Machine-learning estimates for known or invented materials.

| Compound | Theory | Remark | Volumetric mass density [g cm⁻³] |
|---|---|---|---|
| amorphous Si36Al32Y32 oxide | ML-r2SCAN+rVV10 | a learned potential made the glass | 3.58 |
| melt-quenched amorphous Se0.42Sb0.3Te0.21P0.07 | ML-r2SCAN+rVV10 | a learned potential made the glass | 5.18 |